Properties predicted by machine learning for possibly hypothetical materials.

Au₂Pd₁₃(0 0 1) [P4̄n2]
functional: ML-DFT-r2SCAN
adsorption energy of H by r2SCAN: -0.56 eV

YFe5 [Cmmm], (010) surface
functional: ML-RPBE
adsorption energy of O by RPBE: -2.07 eV

HfTa₆O₈(1 0 0) [P1̄]
functional: an ML model of the study of adsorption in HSE06 (starting from r2SCAN's structures)
adsorption energy of S by HSE06: -2.43 eV

Zn2TeSe [Cm], (100) surface
functional: an ML model of the study of adsorption in HSE06+D4 (starting from r2SCAN+rVV10's structures)
adsorption energy of O by HSE06+D4: 2.01 eV

Rh₂CrSn(1 1 4) [I4/mmm]
functional: ML-DFT-r2SCAN
adsorption energy of N by r2SCAN: -0.49 eV

MgSiB₂(1 0 1) [P4₂/mmc]
functional: ML-RPBE
adsorption energy of O by RPBE: -1.74 eV

MgNi2Si2 [I4/mmm], (001) surface
functional: ML-RPBE
adsorption energy of CH3 by RPBE: 0.49 eV

CrSn₆Te₈S(0001) [R3̄m]
functional: ML-RPBE
adsorption energy of CO by RPBE: -0.03 eV

La₄TlNi₂I₃(112̄1) [P321]
functional: ML-RPBE
adsorption energy of OH by RPBE: -1.56 eV

LaScC(0 1 0) [Pmmn]
functional: ML-RPBE
adsorption energy of O by RPBE: -2.94 eV

TiNb₄N₄(3 1 2̄) [C2/m]
functional: an ML model of the study of adsorption in HSE06+D4 (starting from r2SCAN's structures)
adsorption energy of NH3 by HSE06+D4: -1.08 eV

Cs₂ScMnCr₅Te₁₂(2 1 0) [P4̄m2]
functional: ML-RPBE
adsorption energy of O by RPBE: 0.22 eV